Ba3Sr3Sc4S2O10 [Cc] by ML-r2SCAN -> direction-averaged phonon thermal conductivity of the isotopically pure crystal at 300 K from the Boltzmann transport equation with r2SCAN 1.93 W/m·K
triclinic magnesium pyrovanadate, for T = 300 K by ML-r2SCAN -> lattice thermal conductivity without isotope scattering 2.57 W/m·K
Gd6TaSbO14 [P-1], at 300 K by ML-r2SCAN -> lattice thermal conductivity without isotope scattering 2.40 W/m·K
RbVMoO6 [Pnma], for T = 300 K by ML-r2SCAN -> lattice thermal conductivity without isotope scattering 1.30 W/m·K